Calculated results with some random noise added

{"formula": "m-hafnia", "case": "In_Hf–V_O pair", "xc": "approximate HSE06", "pair binding energy for (In_Hf-V_O)′ from In_Hf′ + V_O× (positive = bound) [eV]": 1.76}